CsPuF6 [P-1]; ML-r2SCAN+U; energy separation to the next conduction band of the same spin: 0.04 eV
YRuF2Cl8 [P-1]; ML-r2SCAN+rVV10; energy separation to the next conduction band of the same spin: 0.09 eV